{"compound": "Gd9Al18ZnNi3Mo2", "space_group": "P-4m2", "method": "ML-r2SCAN", "phonon contribution to the Helmholtz free energy (T = 100 K) [meV atom⁻¹]": 32.2}
{"compound": "Mo2Ni21Mn6", "space_group": "Fm-3m", "method": "ML-r2SCAN", "phonon contribution to the Helmholtz free energy (T = 100 K) [meV atom⁻¹]": 36.0}
{"compound": "ScCr3AsS3", "space_group": "Cmmm", "method": "ML-r2SCAN", "phonon contribution to the Helmholtz free energy (T = 100 K) [meV atom⁻¹]": 36.4}
{"compound": "RbTlGa2Br8", "space_group": "Fd-3", "method": "ML-r2SCAN+rVV10", "phonon contribution to the Helmholtz free energy (T = 100 K) [meV atom⁻¹]": 5.8}